## tetragonal HgCdTe<sub>2</sub>(100) [zincblende (110)] with an α-CaF<sub>2</sub>(110) overlayer
ML-r2SCAN+rVV10 with HSE06 band edges results
VBO (film relative to the substrate): -4.87 eV

## P21/c HfO2(11-1) on F-43m InSb(100)
ML-r2SCAN+rVV10 with HSE06 band edges results
VBO (film relative to the substrate): -4.12 eV

## hexagonal K<sub>3</sub>Sb(10-10) with a trigonal BaMg<sub>2</sub>As<sub>2</sub>(0001) overlayer, fit 2
ML-r2SCAN+rVV10 with HSE06 band edges results
VBO (film relative to the substrate): -0.40 eV

## rhombohedral NaTmS<sub>2</sub>(10-14) with a B3 AlSb(110) overlayer
ML-r2SCAN+rVV10 with HSE06 band edges results
remark: 4f levels left out
VBO (film relative to the substrate): 1.89 eV

## rhombohedral Bi<sub>2</sub>Te<sub>3</sub>(0001) with a cubic C(110) overlayer
ML-r2SCAN+rVV10 with HSE06 band edges results
VBO (film relative to the substrate): -0.92 eV

## Pnma Cs2S(101) on P-3m1 La2O3(0001)
ML-r2SCAN+rVV10 with HSE06 band edges results
VBO (film relative to the substrate): 1.78 eV

## hexagonal MoSe<sub>2</sub>(0001) with a hexagonal CaTa<sub>4</sub>O<sub>11</sub>(10-12) overlayer, fit 2
ML-r2SCAN+rVV10 with HSE06 band edges results
VBO (film relative to the substrate): -1.98 eV

## cubic Si(111) with a cubic BaSe(100) overlayer
ML-r2SCAN+rVV10 with HSE06 band edges results
VBO (film relative to the substrate): -1.78 eV